SmV₄Si₂Ru₆Au₄ (P2/m) was studied in ML-r2SCAN, where its bulk modulus equals 180 GPa. Sn on Sb's site in K3Sb (P63/mmc) was studied in ML-r²SCAN+rVV10 with HSE06 band edges (remark: further charges may be stable), where its transition level above valence band (+1/0) equals 0.36 eV. Within ML-r2SCAN, the La₅Zn (201̄) surface (C2/m) is found to have a work function of 2.95 eV. Within ML-r²SCAN+rVV10 with HSE06 band edges, a vanadium-for-In substitution in BiInS₃ (Pnma) (optimal growth conditions for forming the defect) (remark: further charges may be stable) is found to have a formation energy with Fermi level in mid gap of 0.50 eV. Within ML-r²SCAN with hybrid band edges, Ge covered by La₀.₈Y₀.₂O₁.₅ (remark: a learned potential made the glass; this method failed a lab check) is found to have an electron barrier of 2.70 eV. Within ML-r2SCAN, MgPdCu (Ama2) is found to have a plasma frequency of 6.16 eV. Within ML-r2SCAN, Ga and Nb on each other's sites in Nb₅Ga₄ (P6₃/mcm) (charge: 0) is found to have an energy to exchange two nearby atoms of 2.48 eV. LiLaNdSbO₆ (P1̄) was studied in ML-r2SCAN (remark: without LO-TO splitting), where its highest zone-center phonon frequency equals 681 cm⁻¹. Within ML-r²SCAN+U, PaGaBi₂S₂O₁₁ (P2₁2₁2₁) (remark: without LO-TO splitting) is found to have a highest zone-center phonon frequency of 1090 cm⁻¹. amorphous scandium hafnium oxynitride (Sc₀.₇₅Hf₀.₂₅O₁.₃₀₆N₀.₂₁₃) was studied in ML-r²SCAN with HSE06's shift (remark: a learned potential made the glass; this method failed a lab check), where its predicted Tauc gap equals 4.07 eV. amorphous 87.2SiO2·10.3WO3·2.6Al2O3 was studied in ML-r²SCAN with HSE06's shift (remark: a learned potential made the glass; this method failed a lab check), where its predicted Tauc gap equals 5.02 eV. Within ML-r²SCAN+rVV10, a-Te₀.₈P₀.₁₆Nb₀.₀₄ (remark: a learned potential made the glass) is found to have a density of 5.38 g/cm³. CsSc2BSe4S4 (P1) was studied in ML-r²SCAN+rVV10, where its formation energy equals -1.22 eV per atom. Within ML-r²SCAN+U, Au₃Cr₇O₁₂ (P3̄1m) is found to have a mean electron effective mass of 1.83 electron masses. V(110) on CaWO4(112) (scheelite structure) was studied in ML-r²SCAN+rVV10 with HSE06 band edges, where its electron barrier equals 1.07 eV. the Mg₅MnFeBi (110) surface (Pmn2₁) was studied in ML-r2SCAN, where its adsorption energy of S by r2SCAN equals -2.38 eV. Ba₂AgCa₃F₁₂ (C2/m) was studied in ML-r²SCAN+U, where its bulk modulus equals 64 GPa. Within ML-HSE06, AgNbO3 (Pnna) is found to have a predicted band gap of 3.28 eV. C₅H₅AuClOP (Fdd2) was studied in ML-HSE06, where its predicted band gap equals 4.04 eV. Within ML-r²SCAN with HSE06's shift, amorphous Sr34La28Ti20Hf18 oxide (remark: a learned potential made the glass; this method failed a lab check) is found to have a predicted Tauc gap of 4.74 eV. Within ML-r²SCAN+rVV10, the (110) surface of ZnCN2 (Cmc21) is found to have an ionization potential of 6.09 eV. Within ML-HSE06 + SOC, GaAs₀.₁₈₇₅P₀.₇₅Sb₀.₀₆₂₅/Cd₀.₉₃₇₅Hg₀.₀₆₂₅Se, (001) orientation, at the in-plane lattice constant of ZnTe (remark: this method failed a lab check) is found to have a hole barrier from the first layer into the second of 0.88 eV. Within ML-r2SCAN, LaSc₂N₃ (I4/mmm) is found to have a formation energy of -1.77 eV per atom. an Au(111)/rutile-type GeO₂(100) stack was studied in ML-r²SCAN+rVV10 (remark: this method failed a lab check), where its work of separation equals 0.44 J/m².